Approximate values from a learned model for real and hypothetical materials (not first-principles results):

YFeAl3 (No. 62) by ML-r²SCAN => αV/3 at room temperature 10.9 10⁻⁶/K
Ge2Sb2S7 (No. 43) by ML-r²SCAN, quasi-harmonic to first order => r2SCAN-calculated average linear thermal expansivity at room temperature 15.7 10⁻⁶/K
SrAs3O8 (No. 11) by ML-r²SCAN, quasi-harmonic to first order => r2SCAN-calculated average linear thermal expansivity at room temperature 11.3 10⁻⁶/K
Ca2Si2Pb4S9 (No. 140) by ML-r²SCAN+rVV10, quasi-harmonic to first order => r2SCAN-calculated average linear thermal expansivity at room temperature 18.7 10⁻⁶/K